Estimated by a model fitted to DFT

compound  functional  remark  work of separation [J/m²]
I41md NbP(001) on P-6m2 NbN(10-10)  ML-predicted r²SCAN+rVV10  -  3.9
film of cubic NiMnSb(110) on cubic CsPbCl₃(110)  ML-predicted r²SCAN+rVV10  this method failed a lab check: work of separation  0.9
Pb(111) on top of SrMoO₃(110) (cubic perovskite structure)  ML-predicted r²SCAN+rVV10  this method has passed no lab check, and failed one on pairs that react  0.8
film of monoclinic ZrTe₃(001) on orthorhombic Cu₃Sn(021)  ML-predicted r²SCAN+rVV10  -  0.7
film of tetragonal W₂B(101) on orthorhombic ZnAs(010)  ML-predicted r²SCAN+rVV10  this method failed a lab check: work of separation  2.9
film of tetragonal Hf₂Si(101) on orthorhombic NbB(010)  ML-predicted r²SCAN+rVV10  -  4.4
film of tetragonal Sn(110) on orthorhombic GeSe(100)  ML-predicted r²SCAN+rVV10  this method failed a lab check: work of separation  0.5
film of D019 Ti₃Al(0001) on orthorhombic BiTaO₄(010)  ML-predicted r²SCAN+rVV10  this method failed a lab check: work of separation  2
Fddd Sc2Se3(001) on C2/m As2Te3(100)  ML-predicted r²SCAN+rVV10  -  0.3
film of cubic TbHg(110) on zircon-type HfSiO₄(101)  ML-predicted r²SCAN+rVV10  this method failed a lab check: work of separation  2
P63/mmc Dy(10-10) on C2/m Al2O3(100)  ML-predicted r²SCAN+rVV10  this method failed a lab check: work of separation  1.3
film of CrB-type NiB(010) on orthorhombic SrSnO₃(010)  ML-predicted r²SCAN+rVV10  this method failed a lab check: work of separation  1.7
film of Mn5Si3-type Y₅Si₃(0001) on α-Ti₃SiC₂(0001)  ML-predicted r²SCAN+rVV10  -  3.4
film of cubic Ca₃SnO(100) on tetragonal AcOBr(001)  ML-predicted r²SCAN+rVV10  -  0.2
Sn(100) on top of BiOCl(001) (matlockite structure)  ML-predicted r²SCAN+rVV10  this method failed a lab check: a work of adhesion's change between two substrates  0.3
film of cubic Cu₃Au(111) on cubic ZnS(110)  ML-predicted r²SCAN+rVV10  this method failed a lab check: work of separation  1.1
Pnnm NiSb2(010) on I41/amd YSi2(101)  ML-predicted r²SCAN+rVV10  -  1.6
film of hexagonal Ru(10-10) on orthorhombic Pd₂B(101)  ML-predicted r²SCAN+rVV10  -  4.2
K(110) on top of ZnO(11−20) (wurtzite structure)  ML-predicted r²SCAN+rVV10  this method failed a lab check: a work of adhesion's change between two substrates  0.8
film of tetragonal CdGeAs₂(100) on orthorhombic GeSe(001)  ML-predicted r²SCAN+rVV10  -  0.5
film of cubic Laves phase NdMg₂(110) on tetragonal Ba₂HfS₄(110)  ML-predicted r²SCAN+rVV10  this method failed a lab check: work of separation  1.2
Cd(0001) on top of Mg-terminated KMgF₃(001) (cubic perovskite structure)  ML-predicted r²SCAN+rVV10  this method failed a lab check: a work of adhesion's change between two substrates  0.3
film of tetragonal CdSnAs₂(110) on cubic InAs(110)  ML-predicted r²SCAN+rVV10  -  1.3
Be(0001) on top of WO₂(100) (tugarinovite structure)  ML-predicted r²SCAN+rVV10  this method has passed no lab check, and failed one on pairs that react  1.6
film of monoclinic Ni₃Sn₄(100) on cubic ThO₂(111)  ML-predicted r²SCAN+rVV10  this method failed a lab check: work of separation  1.3
Im-3m W(100) on P4132 Nb3Al2C(100)  ML-predicted r²SCAN+rVV10  -  5.9
film of hexagonal TaS₂(0001) on body-centered cubic V(111)  ML-predicted r²SCAN+rVV10  -  3.3
film of β-Ta₂N(11-2-1) on orthorhombic As₂SO₆(001)  ML-predicted r²SCAN+rVV10  this method failed a lab check: work of separation  1.4
film of monoclinic TaSb₂(10-1) on fcc Cu(110)  ML-predicted r²SCAN+rVV10  -  1.9
Fm-3m Cu(110) on P63/mmc Zn(10-10)  ML-predicted r²SCAN+rVV10  -  2.9
film of cubic CoAl(110) on rhombohedral Al₄C₃(0001)  ML-predicted r²SCAN+rVV10  this method failed a lab check: work of separation  1.6
film of cubic CsPbBr₃(100) on orthorhombic LaYO₃(100)  ML-predicted r²SCAN+rVV10  -  0.9